Estimated by a model fitted to DFT

InSe(0001) (P6₃/mmc)/CaAl₄O₇(110) by ML-estimated r²SCAN+rVV10 → work of separation (WoS) 0.44 J m-2
Pm-3n Mo3Ge(100) on I4/mmm In(110) by ML-estimated r²SCAN+rVV10 → work of separation (WoS) 2.78 J m-2
I41/amd YSi2(103) on Fm-3m Ac(110) by ML-estimated r²SCAN+rVV10 → work of separation (WoS) 1.71 J m-2
Fd-3m CoCr2O4(110) on Pm-3m BaZrO3(110) by ML-estimated r²SCAN+rVV10 → work of separation (WoS) 2.98 J m-2
Pt₃Si(101̄)/perovskite CaSnO₃(001) by ML-estimated r²SCAN+rVV10 (remark: this method failed a lab check: work of separation) → work of separation (WoS) 1.72 J m-2
Hf(101̄1)/Si(110) by ML-estimated r²SCAN+rVV10 (remark: this method failed a lab check: work of separation) → work of separation (WoS) 3.73 J m-2
Bi₂Ru₂O₇(111)/CoPt(101) by ML-estimated r²SCAN+rVV10 → work of separation (WoS) 1.81 J m-2
cubic SrZrO₃(100)/Ba₂ZnN₂(001) by ML-estimated r²SCAN+rVV10 → work of separation (WoS) 2.81 J m-2
Ti₃InN(100)/IrSi(011) by ML-estimated r²SCAN+rVV10 → work of separation (WoS) 3.71 J m-2
ZrSiS(001)/InNbO₄(010) by ML-estimated r²SCAN+rVV10 (remark: this method failed a lab check: work of separation) → work of separation (WoS) 1.13 J m-2
Y₃Ge₅(011)/PrHg(100) by ML-estimated r²SCAN+rVV10 → work of separation (WoS) 2.21 J m-2
Ir(111)/CaAgP(101̄0) by ML-estimated r²SCAN+rVV10 (remark: this method failed a lab check: work of separation) → work of separation (WoS) 3.27 J m-2
R32 Ni3Se2(10-11) on F-43m ZnS(110) by ML-estimated r²SCAN+rVV10 (remark: this method failed a lab check: work of separation) → work of separation (WoS) 0.43 J m-2
P63/mmc Ru(0001) on R-3m RbErO2(0001) by ML-estimated r²SCAN+rVV10 (remark: this method failed a lab check: work of separation) → work of separation (WoS) 0.45 J m-2
ScSi(010)/CdCN₂(112̄0) by ML-estimated r²SCAN+rVV10 (remark: this method failed a lab check: work of separation) → work of separation (WoS) 1.73 J m-2
Pt₂Si(112)/Ti₃Se₄(101̄0) by ML-estimated r²SCAN+rVV10 → work of separation (WoS) 1.75 J m-2
Bi₄Se₃(0001)/TiRe(100) by ML-estimated r²SCAN+rVV10 → work of separation (WoS) 2.73 J m-2
Fm-3m Ir(100) on I-42d AgAlSe2(101) by ML-estimated r²SCAN+rVV10 (remark: this method failed a lab check: work of separation) → work of separation (WoS) 2.41 J m-2
Fm-3m Ni(100) on P213 FeSi(100) by ML-estimated r²SCAN+rVV10 (remark: this method failed a lab check: work of separation) → work of separation (WoS) 4.26 J m-2
IrSi(101)/Hf(0001) by ML-estimated r²SCAN+rVV10 → work of separation (WoS) 4.59 J m-2
TaS₂(0001)/HfIr₃(100) by ML-estimated r²SCAN+rVV10 → work of separation (WoS) 2.81 J m-2
Cs₂TeCl₆(100)/Rb₂PtC₂(101̄0) by ML-estimated r²SCAN+rVV10 → work of separation (WoS) 0.3 J m-2
Ba₂BiSbO₆(101̄4)/FeSe₂(010) by ML-estimated r²SCAN+rVV10 → work of separation (WoS) 0.8 J m-2
TiSb₂(110)/CuAu(001) by ML-estimated r²SCAN+rVV10 → work of separation (WoS) 2.62 J m-2